Crystal & Space group & System & Theory & Total energy change on exchanging the positions of two nearby atoms [eV] \\
\hline
ZnSi & Pm-3m, No. 221 & Zn–Si exchange defect, charge: 0 & ML-r²SCAN & 0.13 \\
La2HfB2O8 & Pc, No. 7 & B–Hf exchange defect, charge: 0 & ML-r2SCAN+U & 3.04 \\
titanium cobalt antimonide & Pnma, No. 62 & Co–Sb exchange defect, charge: 0 & ML-r²SCAN & 3.12 \\
Li2Th3In3GaIr4 & F-43m, No. 216 & Li–Ir exchange defect, charge: 0 & ML-r²SCAN & 0.62 \\
Mg3Zr2InGaO12 & R3m & Mg and In on each other's sites, charge: 0 & ML-r²SCAN & 0.15 \\
YCoC2 & Pm-3m, No. 221 & Co–Y exchange defect, charge: 0 & ML-r²SCAN & 6.98 \\
HoCoNiGe2 & I4/mmm, No. 139 & Ge–Ni exchange defect, charge: 0 & ML-r²SCAN & 2.07 \\
Hf2Co2SbAs & I-42d, No. 122 & Sb–Hf exchange defect, charge: 0 & ML-r²SCAN & 3.97 \\
C14H4S12 & P-1 & C and H on each other's sites, charge: 0 & ML-r2SCAN+rVV10 & 0.78 \\
BaAgZnO3 & P1, No. 1 & Ag–Ba exchange defect, charge: 0 & ML-r²SCAN & 1.97 \\
BiRuIrTeSeS & P21 & Bi and Ir on each other's sites, charge: 0 & ML-r²SCAN & 3.60 \\
Na2MnS3 & C2/m & Mn and Na on each other's sites, charge: 0 & ML-r2SCAN+rVV10 & 1.09 \\
LaIr2Ge2 & P-3m1, No. 164 & Ir–Ge exchange defect, charge: 0 & ML-r²SCAN & 2.28 \\
Tl2SnTe3 & Imm2, No. 44 & Tl–Sn exchange defect, charge: 0 & ML-r2SCAN+rVV10 & 0.73 \\
Y24AgAl7O48 & Cm, No. 8 & Ag–Al exchange defect, charge: 0 & ML-r²SCAN & 1.75 \\
SrFe2In & Pmma, No. 51 & Fe–In exchange defect, charge: 0 & ML-r²SCAN & 1.29 \\
HfTiSn & Pnma, No. 62 & Ti–Sn exchange defect, charge: 0 & ML-r²SCAN & 1.88 \\
C28H24N2O2S & C2 & O and N on each other's sites, charge: 0 & ML-r2SCAN+rVV10 & 0.94 \\
V2SiC & P6_3/mmc, No. 194 & Si–V exchange defect, charge: 0 & ML-r²SCAN & 3.91 \\
Al16NiB3Pd2 & P-3m1, No. 164 & Al–Ni exchange defect, charge: 0 & ML-r²SCAN & 1.55 \\
silver indium diselenide & I-42d, No. 122 & Ag–In exchange defect, charge: 0 & ML-r²SCAN & 1.05 \\
Sc2TiSi5B2 & P4/mbm, No. 127 & Sc–Ti exchange defect, charge: 0 & ML-r²SCAN & 0.43 \\
AgNiF3 & R-3, No. 148 & Ag–Ni exchange defect, charge: 0 & ML-r²SCAN & 1.34 \\
NiIn & Pm-3m, No. 221 & In–Ni exchange defect, charge: 0 & ML-r²SCAN & 1.80 \\